Machine-learning estimates, not calculations

ML-HSE06 hybrid DFT run on diamond cubic Si (Fd-3m), Ge on Si's site next to interstitial vanadium (V, which isn't a vacancy) finished: association energy for Fermi energy at the valence band edge (energy cost of separating the pair) = 0.01 eV
ML-predicted HSE06 run on 2H-WSe2, one W atom in place of a host Se atom and an interstitial Ni atom on neighbouring sites finished: association energy for W_Se(0) + Ni_i(0) → W_Se–Ni_i(0) = 0.1 eV
ML-HSE06 run on zinc-blende GaAs (F-43m), nearest-neighbour pair of an empty As lattice site and one Se atom in place of a host As atom finished: binding energy of the pair in charge state 0 = 0.55 eV
ML-predicted HSE06 run on monoclinic HfO2 (P21/c), one W atom in place of a host Hf atom as a nearest neighbour of the Ta-on-Hf substitution finished: pair binding energy (Ta_Hf(0) + W_Hf(0) → Ta_Hf–W_Hf(0)) = 0.11 eV
ML-predicted HSE06 run on bulk 2H-MoS2, Sc_Mo-S_i complex finished: binding energy evaluated at the conduction band's bottom = 0.53 eV
ML-estimated HSE06 run on HfSiO4 (I41/amd), nearest-neighbor pair of a nickel atom at an interstitial site and tungsten at a silicon site finished: pair binding energy (W_Si(+1) + Ni_i(0) → W_Si–Ni_i(+1)) = 0.8 eV
surrogate HSE06 run on monoclinic ZrO2, 1NN complex of an extra C atom between lattice sites with the Ge_Zr substitutional defect finished: binding energy in the neutral charge state = 1.56 eV
surrogate HSE06 run on 4H-SiC, complex of an O_Si substitution and interstitial Ni finished: energy gain upon O_Si(-1) + Ni_i(-1) → O_Si–Ni_i(-2) = 2.39 eV
surrogate HSE06 run on β-Ga2O3, Mg on Ga's site next to Mn on Ga's site finished: complex binding energy for total charge +2 = 0.32 eV
ML-predicted HSE06 run on zinc-blende SiGe, complex of a single Be atom replacing Si and interstitial O at nearest-neighbour separation, an ordered alloy finished: binding energy (positive if they attract) (between neutral defects) = 0.35 eV
ML-estimated HSE06 run on bulk hexagonal BN, complex of a B atom occupying a N site and P in place of one B atom finished: binding energy (positive if they attract) (between neutral defects) = 4.17 eV
ML-estimated HSE06 run on zinc-blende InP, Se atom occupying a P site beside Ge substituting for In finished: binding energy of the neutral pair = -0.37 eV
estimated HSE06 run on alpha-quartz SiO2 (P3221), one P atom in place of a host Si atom paired with substitutional Ge on the Si site at nearest-neighbour distance finished: pair binding energy (Ge_Si(0) + P_Si(+1) → Ge_Si–P_Si(+1)) = 0.09 eV
ML-predicted HSE06 run on wurtzite GaN, first-neighbour pair formed by the Mo_Ga substitutional defect and Be at a site normally held by Ga finished: association energy for Be_Ga(-1) + Mo_Ga(+1) → Be_Ga–Mo_Ga(0) = 0.58 eV
ML-predicted HSE06 run on wurtzite ZnO, single Ag atom replacing Zn with the V_Zn defect as its nearest neighbour finished: energy gain upon Ag_Zn(0) + v_Zn(+1) → Ag_Zn–v_Zn(+1) = 0.86 eV
ML-HSE06 run on β-Si3N4, one Re atom in place of a host Si atom adjacent to a single Si atom replacing N finished: binding energy evaluated at mid-gap = 2.02 eV